Estimates, from a fitted model

Columns: ML-estimated formation enthalpy [eV atom⁻¹]; ML-estimated melting point T_m [K]
HfGe3 (space group Pm-3m) | -0.40 1400
LaNF (space group R-3m) | -2.77 1800
KTa3O8 | -3.00 2000
AuSiMo | -0.18 1600
NaMn7S12 | -0.83 1100
CaSr2F6 | -4.22 1600
P2SeO7 | -1.85 700
La5Ni2 | -0.23 880
sodium bromite (NaBrO2) | -0.76 580
Ca2Al4Dy2O11 | -3.62 2000
As7Rh2 | -0.39 1400
CdGe | 0.07 550
Ba5La2O8 | -3.15 2100
Na2H2CrO5 | -1.63 690
KBaF3 | -3.67 1300
Cs2ZnO2 | -1.55 1000
mercury(II) nitride (Hg3N2) (space group Ia-3) | 0.46 770
Sm3N2O9 | -2.21 1300
O7Sc2Sn2 | -2.85 2100
NaReO3 | -1.80 1600
NbF4 (space group I41/amd) | -3.07 810
RbPt3 | -0.10 1500
Ni0.4Rh3.6 | 0.01 1900
Fe0.93Zn0.07O (space group Fm-3m) | -1.46 1600
ZrCo2Au | -0.37 1700
ZrSn (space group Pnma) | -0.69 1900
Mo7Ta2 | -0.13 2800
Al1.84Fe0.16O3 | -3.32 2000
NaCaDy2As3O12 | -2.56 1600
Na3MoN3 | -0.47 1000
AgH2IO | -0.65 540
Nd2ZnC2 (space group I4/mmm) | -0.39 1700